Neural-network predictions for known or invented materials (not simulated directly)

| Compound | Space group | Method | Result |
|---|---|---|---|
| GaAuSr₄ | P4/mmm, tetragonal | ML-r2SCAN+rVV10 | CIELAB lightness 83.5 |
| AuMn₂N | Cmcm, orthorhombic | ML-r²SCAN | intensity reflection coefficient at 450 nm 47.1 % |
| Pt₆Be₄U₂Fr₄S₁₇ | Cmcm, orthorhombic | ML-r²SCAN | Poisson's ratio ν 0.300 |
| Ta₂ZnIrBa | I4̄m2, tetragonal | ML-r²SCAN | solar absorptance of an opaque sample 48.3 % |
| Pb₅O₈ | C2/m, monoclinic | ML-r²SCAN | mass per unit volume 9.3 g/cm^3 |
| Pd₂CeBa | P6̄m2, hexagonal | ML-r²SCAN | resistivity–mean free path product along the best axis 18.3 ×10⁻¹⁶ Ω m² |
| I41/amd Mo2N(001) on P63/mmc LiO(10-12) | - | ML-r2SCAN+rVV10 | interface dipole -0.06 eV |
| AlNb₁₂Sc₃O₃₆ | C2/c, monoclinic | ML-r²SCAN | effective mass of holes in the c direction 4.4 m0 |
| Rh₃YC | Pm3̄m, cubic | ML-r²SCAN | mean acoustic wave velocity 3.29 km s⁻¹ |
| CuPd₅Te | P4/mmm, tetragonal | ML-r²SCAN | E 119 GPa |
| SnVPaO₆ | P312, trigonal | ML-r²SCAN | magnetic moment 0.187 μB/atom |
| Zn₄Ir₄Sc₃ | Immm, orthorhombic | ML-r²SCAN | ρλ figure of merit along the worst transport axis 28.0 ×10⁻¹⁶ Ω m² |